1. Rh4Sn4InAl2Ba3 (space group P21/m, no. 11): ML-r2SCAN predicted bandgap 0.00 eV
2. Bi25TlO39 (space group P1, no. 1): ML-r²SCAN+rVV10 predicted bandgap 2.29 eV
3. Ir5Ti4Y (space group P4/mmm, no. 123): ML-r2SCAN predicted bandgap 0.00 eV
4. RhCu2Sr3O9 (space group P-3m1, no. 164): ML-r2SCAN predicted bandgap 0.00 eV